{"formula": "hexagonal MgTe (10-10) on a zinc-blende BN (110) substrate, coincidence cell 2", "xc": "ML-r²SCAN+rVV10", "shortest distance across the interface [angstrom]": 2.3}